# Approximate values from a learned model for real and hypothetical materials (not simulated directly)

[ML-r2SCAN with HSE06's shift] glassy HfO2-Ta2O5-Al2O3 (27 mol% Ta2O5 and 19 mol% Al2O3, balance HfO2) (remark: a learned potential made the glass; this method failed a lab check): predicted Tauc gap = 4.93 eV
[ML-r2SCAN with HSE06 band edges] Ni4B3 contact to GaN (0001) (remark: this method failed a lab check): n-type Schottky barrier height = 1.34 eV
[ML-r2SCAN+rVV10] Ag2F (10-10) grown on LiH (100) (remark: this method failed a lab check): interface separation energy = 1.29 J m⁻²
[ML-DFT-r2SCAN] Sr3ZnRu2O9 (P-3m1): G = 76 GPa